Estimates for ideal, clean interfaces

At the estimated r2SCAN+rVV10 level, Fd-3m ZrW2(111) on P63/mmc Nb2AlC(0001) shows a separation work of 6.39 J/m².